# Estimates from a network trained on simulations for real and hypothetical materials

[ML-GGA-PBEsol] Mn42AlSi9P7 in R-3m: shear modulus = 121 GPa
[ML-r2SCAN meta-GGA] NdThMgAgAu2 in Pmmn: shear modulus = 23.1 GPa
[ML-r2SCAN meta-GGA] BaSr7SnSbRh4 in P21/m: shear modulus = 16.0 GPa
[ML-r2SCAN meta-GGA] Ra4CaHf5O15 in R-3m: shear modulus = 104 GPa
[ML-r2SCAN meta-GGA] MnAu3Zn2 in P4/mmm: shear modulus = 26.0 GPa
[ML-r2SCAN meta-GGA] V4NiPd in P4/mmm: shear modulus = 67 GPa
[ML-r2SCAN+U] CoPO4 in Pna21: shear modulus = 13.9 GPa
[ML-r2SCAN meta-GGA] AuScSnS3 in Cmcm: shear modulus = 26.0 GPa
[ML-r2SCAN meta-GGA] ScYMn2 in P4/mmm: shear modulus = 33.0 GPa
[ML-r2SCAN meta-GGA] ScCr2B6 in Immm: shear modulus = 199 GPa
[ML-r2SCAN+rVV10] Na9CoSi6O18 in P321: shear modulus = 50 GPa
[ML-r2SCAN+rVV10] NaRa3MnW3O16 in P-4: shear modulus = 22.9 GPa